Estimates from a network trained on simulations (not calculations):

Crystal, Method, Remark, ρ [g/cm³]
amorphous Si55Ge20Al14Ca11 oxide, ML-r2SCAN+rVV10, a learned potential made the glass, 2.78